Surrogate-model predictions

Formula & Space group & Case & Theory & Remark & Result \\
\hline
monoclinic ZrO$_{2}$ & - & indium–zinc complex ($\mathrm{In_{Zr}}$–$\mathrm{Zn_{Zr}}$) & ML-predicted HSE & shallow levels aren't counted & (2+/+) double donor level below the conduction band 5.03 eV \\
fluorite CaF$_{2}$ & - & zirconium–hydrogen complex ($\mathrm{Zr_{Ca}}$–$\mathrm{H_{i}}$) & surrogate HSE & shallow levels aren't counted & (3+/+) transition level below the conduction band 5.02 eV \\
wurtzite AlN & P6$_{3}$mc & lithium–beryllium complex ($\mathrm{Li_{Al}}$–$\mathrm{Be_{i}}$) & ML-predicted HSE & shallow levels aren't counted & (+/0) donor level below the conduction band 4.88 eV \\
ordered Hf$_{0.5}$Zr$_{0.5}$O$_{2}$ & Pc & scandium–iron complex ($\mathrm{Sc_{Hf}}$–$\mathrm{Fe_{i}}$), chemically ordered alloy & ML-predicted HSE & shallow levels aren't counted & (-/3-) transition level below the conduction band 0.2 eV \\
2H-MoS$_{2}$ & P6$_{3}$/mmc & manganese–manganese complex ($\mathrm{Mn_{i}}$–$\mathrm{Mn_{i}}$) & estimated HSE & shallow levels aren't counted & (3+/2+) triple donor level below the conduction band 1.31 eV \\
β-Ga$_{2}$O$_{3}$ & - & vacancy–copper complex ($\mathrm{V_{Ga}}$–$\mathrm{Cu_{i}}$) & estimated HSE & shallow levels aren't counted & (-/2-) double acceptor level below the conduction band 1.18 eV \\
α-quartz SiO$_{2}$ & - & scandium–potassium complex ($\mathrm{Sc_{Si}}$–$\mathrm{K_{i}}$) & ML-predicted HSE & shallow levels aren't counted & (0/2-) transition level below the conduction band 0.48 eV \\
theta-Al$_{2}$O$_{3}$ & - & lutetium–nitrogen complex ($\mathrm{Lu_{Al}}$–$\mathrm{N_{O}}$) & surrogate HSE & shallow levels aren't counted & (4+/3+) transition level below the conduction band 6.49 eV \\
HfO$_{2}$ & Pca2$_{1}$ & selenium–beryllium complex ($\mathrm{Se_{O}}$–$\mathrm{Be_{i}}$) & ML-predicted HSE & shallow levels aren't counted & (3-/4-) transition level below the conduction band 0.11 eV \\